compound & space group & system & functional & remark & result \\
\hline
La$_2$Pt$_3$Si & Pmm2 & - & ML-r²SCAN & - & shear modulus G 22.7 GPa \\
SrNi$_2$Ga$_9$ & P6/mmm & - & ML-r²SCAN & - & bare plasma frequency ω$_{pl}$ 4.62 eV \\
a-Hf-Y-Al-O (cation ratio Hf:Y:Al = 63:24:13) & - & - & ML-r²SCAN & a learned potential made the glass & DC dielectric constant 18.0 \\
Sr$_4$As$_2$O (101) on top of K$_2$O (111) & - & - & ML-r2SCAN+rVV10 & this method failed a lab check & ideal work of separation 0.82 J m-2 \\
a-La-Hf-Si-O (cation ratio La:Hf:Si = 43:38:19) & - & - & ML-r2SCAN+rVV10 & a learned potential made the glass & mass density 6.75 g/cm3 \\
RhSn$_2$/GaSb (001) metal-semiconductor junction & - & - & ML-r2SCAN with HSE06 band edges & this method failed a lab check & Schottky barrier to the conduction band 0.39 eV \\
GdReH$_9$ & P6$_3$/mmc & - & ML-r²SCAN & - & shear modulus G 26.8 GPa \\
NaLiCaMgP2 & P3m1 & interstitial P & ML-r2SCAN+rVV10 with HSE06 band edges & further charges may be stable & trap level E$_t$ − E$_v$ (0/1−) 1.01 eV \\
Re$_2$P/AlSb (001) metal-semiconductor junction & - & - & ML-r²SCAN & - & specific interface energy γ$_i$ 1.29 J m-2 \\
amorphous Hf56Ti28Zr11Fe5 oxynitride with 9% N & - & - & ML-r2SCAN+rVV10 & a learned potential made the glass & ΔE$_{form}$ -3.35 eV atom⁻¹ \\
amorphous Ge25Te37Se32S6 & - & - & ML-r2SCAN+rVV10 & a learned potential made the glass & elastic modulus (E) 17.3 GPa \\
Fd-3m C(110) on Pnnm InS(100) & - & - & ML-r2SCAN+rVV10 with HSE06 band edges & - & valence band offset E$_v$(C) − E$_v$(InS) -0.03 eV \\
amorphous SiO2/HfO2 with an oxide layer of 75% Sm and 25% Sc & - & - & ML-r²SCAN & a learned potential made the glass; this method failed a lab check; the HfO2 is largely crystalline & threshold-voltage change (ΔV$_{TH}$) -0.424 V \\
a-B-Si-Sc-O (cation ratio B:Si:Sc = 72:20:8) & - & - & ML-r2SCAN+rVV10 & a learned potential made the glass & mass density 2.09 g/cm3 \\
Fe$_6$O(0001) surface & P$\bar{3}$1m & - & ML-PBEsol & - & E$_{surf}$ 1.97 J m-2 \\
CdSiAs$_2$ (110) on top of ZnAs (010) & - & - & ML-r2SCAN+rVV10 & this method failed a lab check & ideal work of separation 0.97 J m-2 \\
ZnCuSn4Pt18 & P4/mmm & - & ML-r²SCAN & - & bare plasma frequency ω$_{pl}$ 3.15 eV \\
a-Hf-Mg-Y-Al-O (cation ratio Hf:Mg:Y:Al = 58:19:16:7) & - & - & ML-r²SCAN & a learned potential made the glass & DC dielectric constant 17.4 \\
elemental ruthenium (Ru) & P6$_3$/mmc & single silver impurity atom & ML-r²SCAN & - & impurity solution energy relative to its pure element 2.03 eV \\
CaZn(CO3)2 & R-3 & Fe on Ca's site & ML-r2SCAN with HSE06 band edges & further charges may be stable & trap level E$_t$ − E$_v$ (0/1−) 5.22 eV \\
Rb2LiHf3Ag9S12 & Cc & - & ML-HSE06 & - & estimated bandgap energy 2.54 eV \\
aluminum orthoarsenate (AlAsO$_4$) & P$\bar{1}$ & (011) face, from the bulk band edges & ML-HSE06 & - & IP 9.64 eV \\
Ba2ZnWO6 & Fm-3m & (100) surface, from the bulk band edges & ML-r²SCAN & - & IP 4.07 eV \\
Pb (001) bonded to Si-terminated RuSi (111) (caesium chloride structure) & - & - & ML-r2SCAN+rVV10 & this method failed a lab check & ideal work of separation 1.46 J m-2 \\
AlB$_3$(10$\bar{1}$0) surface & P$\bar{6}$m2 & - & an ML model of the study of adsorption in HSE06 (starting from r2SCAN's structures) & - & OH adsorption energy (HSE06) -1.62 eV \\
film of Pd$_2$Ge (10$\bar{1}$0) on GaAs (110) & - & - & ML-r2SCAN+rVV10 with HSE06 band edges & this method failed a lab check & Schottky barrier to the conduction band 0.84 eV \\
Sc3Ta4Nb2O18 & Pnma & - & ML-r²SCAN & - & estimated bandgap energy 0.11 eV \\
U$_2$Ni$_2$Sn$_2$Pt(10$\bar{1}$4) surface & R$\bar{3}$m & - & ML-r²SCAN & - & vacuum work function 3.67 eV \\
LaYbN2 & R-3m & neutral N vacancy, N-rich & ML-r2SCAN+rVV10 & - & formation enthalpy 1.92 eV \\
Ba$_3$CeTh$_2$P$_6$ & C2/m & - & ML-r2SCAN+rVV10 & - & estimated bandgap energy 0.64 eV \\
GaN channel with an a-Ge$_{0.8}$Hf$_{0.2}$O$_2$ dielectric & - & - & ML-r2SCAN with hybrid band edges & a learned potential made the glass; this method failed a lab check & conduction band offset (CBO, Ge$_{0.8}$Hf$_{0.2}$O$_2$ relative to GaN) 1.23 eV \\
a-Si-P-Al-O (cation ratio Si:P:Al = 74:18:8) & - & - & ML-r²SCAN & a learned potential made the glass & DC dielectric constant 4.02 \\